Crystal, Symmetry, Method, Remark, Predicted band gap [eV]
S2O6I2F2, "P212121, No. 19", ML-r2SCAN+rVV10, -, 2.6
W4FeGe3, I4/mcm, ML-r2SCAN, -, 0.0
Rh3Pt3Pd2Zn8, "Cmmm, No. 65", ML-r2SCAN, -, 0.0
ZnPr2BaTe2S3, "P-1, No. 2", ML-r2SCAN, 4f levels left out, 1.5
Ni2DyPO7, "Pnma, No. 62", ML-r2SCAN+U, 4f levels left out, 0.4
Nb5W8, "P-1, No. 2", ML-r2SCAN, -, 0.0
PdAg2F8, "C2/m, No. 12", ML-r2SCAN, -, 0.6
C14H12Ag2N8S2, "Aea2, No. 41", ML-r2SCAN+rVV10, -, 1.8